Machine-learned estimates follow: all values approximate what the named method would give, and none is a calculation or measurement. Some random noise has been added.

ML-r2SCAN segregation energy (negative when the best interface site is more stable than a site inside the semiconductor) for Bi on a host lattice site at the interface of ZrSi (FeB type) on Si(110) (remark: an idealized interface): -0.7 eV.
With exchange and correlation described by ML-r2SCAN, the segregation energy (negative when the best interface site is more stable than a site inside the semiconductor) for the S-on-Si substitution where TiCu2Al (relaxed from COD 1541231) meets Si(110) (remark: an idealized interface) is -3.8 eV.
The segregation energy per atom (most stable interface position minus a position inside the semiconductor) obtained with ML-r2SCAN for Al (fcc) on Ge(001) with a single C atom replacing Ge at the interface (remark: an idealized interface) is -1.5 eV.
At the ML-r2SCAN level, the solute segregation energy (energy with the dopant at its preferred interface site less that with it in the semiconductor) for Te occupying one Si site at the junction of Zr2Cu (relaxed from COD 1524981) and Si(111) (remark: an idealized interface) is -1.7 eV.
Entry for substitutional In at the interface between LaGe (relaxed from COD 7222537) and SiGe(110) (remark: an idealized interface): ML-r2SCAN segregation energy (best interface site versus semiconductor bulk, negative values favour pile-up) = about -1.3 eV.
The ML-r2SCAN result for the dopant segregation energy (positive if the dopant prefers the semiconductor interior to every interface site) of ScGa2 on Si(001) with F at an interstitial site at the interface (remark: an idealized interface) is about -2.7 eV.
Density functional theory with ML-r2SCAN puts the segregation energy (dopant energy at the best interface site minus that inside the semiconductor) for the ZrNi3/Si(001) heterointerface hosting one C atom in an interstitial position (remark: an idealized interface) at -1.9 eV.
System: an interface between ScB12 and Si(001) containing Sb occupying one Si site (remark: an idealized interface); functional: ML-r2SCAN; interfacial segregation energy: -0.8 eV.
For an extra C atom between lattice sites sitting between the Er3Si5 film and the Si(110) surface (remark: an idealized interface), the segregation energy per dopant atom at the ML-r2SCAN level of theory is -3.72 eV.
The interface segregation energy for the Sb-on-Si substitution in the interfacial region of RhGa (relaxed from COD 1540930)/Si(111) (remark: an idealized interface), according to ML-r2SCAN, is about -1.2 eV.
Turning to Zn on a host lattice site at the junction of Au (fcc) and SiGe(001) (remark: an idealized interface), the ML-r2SCAN segregation energy per atom (most stable interface position minus a position inside the semiconductor) amounts to -0.4 eV.
Note on a single Sn atom replacing Ge at an interface site in the amorphous TiO2/Ge(001) stack (remark: an idealized interface; a learned potential made the glass): segregation energy with ML-r2SCAN is -0.20 eV.
This section concerns the YS (relaxed from COD 1539528)/SiGe(001) heterointerface hosting a single B interstitial (remark: an idealized interface), whose segregation energy (final minus initial energy as the dopant leaves the semiconductor interior for the best interface site) in ML-r2SCAN is about -2.0 eV.
For the energy of segregation (dopant at the optimal interface site minus dopant in the semiconductor) of the N interstitial placed at the Ni3B-on-Si(110) interface (remark: an idealized interface), ML-r2SCAN yields -1.3 eV.
With exchange and correlation described by ML-r2SCAN, the bulk-to-interface transfer energy (dopant energy at the best interface site minus that in the semiconductor) for substitutional As at the interface of LaGe on Ge(001) (remark: an idealized interface) is about -1.8 eV.
In the ML-r2SCAN description of the B_Si substitutional defect in the interfacial region of Yb/Si(111) (remark: an idealized interface), the best-site segregation energy (interface minus semiconductor interior) is -0.4 eV.
